Estimates, from a fitted model

# ML-estimated energy gap [eV]; ML-estimated Debye temperature Θ_D [K]; ML-estimated volume per atom [Å³]; ML-estimated formation enthalpy [eV per atom]; ML-estimated coefficient of linear thermal expansion [10⁻⁶ K⁻¹]
Li0.9AlAg0.1O2 5.54 667 10.17 -2.97 10.5
SiPb0.9In0.1O3 4.09 337 14.66 -2.37 9.1
Sm2GeS5 2.34 294 21.9 -1.67 11.5
V3In(SrO4)3 3.02 379 14.36 -2.79 9.0
MoRh6O12 1.05 435 10.59 -1.14 7.9
Zn0.75Be2.25Sb2 0.59 315 18.91 -0.03 12.6
MgCeCuSe3 1.65 246 22.8 -1.48 13.1
La2SnSe5 0.77 236 25.6 -1.60 14.5